Q: What does ML-r2SCAN with hybrid band edges give for the SiGe₃–a-Sr₀.₈Ta₀.₂O₁.₁₁N₀.₁₂ interface (remark: a learned potential made the glass; this method failed a lab check)?
A: The electron barrier is 1.7 eV.

Task: estimate the ML-r²SCAN result for triclinic Bi₂CaSiO₆(1 1 0) (space group P1, #1).
Answer: ionization potential 5.3 eV

Task: estimate the ML-HSE result for Si_{Al} in rhombohedral AlMgAsTe (space group R3m, #160) (remark: further charges may be stable).
Answer: transition level above valence band (+1/0) 1.8 eV

Task: estimate the ML-r2SCANh result for CaCdGe3O8 (space group C222).
Answer: electronic permittivity 3.2

Q: What does ML-r²SCAN give for rhombohedral GaCr₁₆Ca₂N₂ (space group R3, #146)?
A: The bulk modulus is 82 GPa.

Q: What does ML-r²SCAN give for glassy Cr–B–Se (72 at.% Cr, 19 at.% B and 9 at.% Se) (remark: a learned potential made the glass; the modulus is about 15% above a fully relaxed glass's)?
A: The Young's modulus is 133 GPa.

Task: estimate the ML-r2SCAN+rVV10 result for AgAlTeSe (space group Cc) (remark: without LO-TO splitting).
Answer: highest zone-center phonon frequency 353 cm⁻¹

Q: What does ML-r2SCAN+rVV10 with HSE06 band edges give for orthorhombic PdF₄ (100) deposited on rhombohedral Al₄C₃ (0001)?
A: The valence offset (film less substrate) is -1.4 eV.

Task: estimate the ML-r²SCAN result for Y12AuSi3 (space group P4/mmm).
Answer: shear modulus 33 GPa

Q: What does ML-r²SCAN give for cubic Ga₆Rh₇Y₄(3 2 1) (space group Im3̄m, #229)?
A: The work function is 3.7 eV.

Task: estimate the ML-r²SCAN result for a neutral Ni vacancy in HoNiRh (space group P63mc) (Ni-rich).
Answer: formation energy 0.8 eV

Q: What does ML-r²SCAN give for Tc5Al4Ge6 (space group I4)?
A: The formation energy is -0.3 eV per atom.

Task: estimate the ML-r²SCAN result for glassy yttrium hafnium silicon oxide (Hf/(Y+Hf+Si) = 0.14, Si/(Y+Hf+Si) = 0.09) (remark: a learned potential made the glass).
Answer: static dielectric constant 18

Q: What does ML-r2SCAN+rVV10 give for the (010) surface of La3BiTe6 (space group Cmc21) (from the bulk band edges)?
A: The ionization potential is 5.5 eV.

Q: What does ML-r2SCAN with HSE06 band edges give for C_{As} in orthorhombic Ga₂Ca₅As₆ (space group Pbam, #55) (under the most favorable growth conditions for the defect) (remark: further charges may be stable)?
A: The formation energy with Fermi level in mid gap is 3.0 eV.

Task: estimate the ML-HSE result for orthorhombic Sc₃Sr (space group Pmmn, #59).
Answer: estimated band gap 0.0 eV

Q: What does ML-DD-RSH-CAM with spin-orbit coupling give for hexagonal Sn₃PbO₄ (space group P6̄2c, #190)?
A: The estimated band gap is 2.4 eV.

Task: estimate the ML-r2SCAN+rVV10 with HSE06 band edges result for single-layer Bi₂Te₃/VS₂ (remark: this method failed a lab check).
Answer: electron barrier 0.3 eV

Q: What does an ML model of a dielectric-dependent hybrid + SOC give for Ba₀.₅Ca₀.₅Hf₀.₂₅Ti₀.₇₅O₃/KNbO₃ (substrate: CaHfO₃(001)) (remark: this method failed a lab check)?
A: The hole barrier from the first layer into the second is -0.1 eV.

Q: What does ML-HSE give for monoclinic Cr₆Te₁₂RuW₂S₆ (space group C2/m, #12)?
A: The estimated band gap is 0.0 eV.

Q: What does ML-r2SCAN, quasi-harmonic to first order give for Bi6SiS4 (space group Cmcm)?
A: The mean linear thermal expansion at 300 K by r2SCAN is 17 10⁻⁶/K.

Q: What does ML-r2SCAN+rVV10 give for monoclinic VSbSe₄ (space group C2/m, #12)?
A: The shear modulus is 21 GPa.

Task: estimate the ML-r2SCAN+rVV10 result for Sr3Ca3Cd2SnAs6 (space group P21/m) (at 300 K).
Answer: isotopically pure lattice thermal conductivity 1.5 W/(m K)

Q: What does ML-r²SCAN give for orthorhombic Sr₂SmNaS₄ (space group Pnma, #62)?
A: The shear modulus is 32 GPa.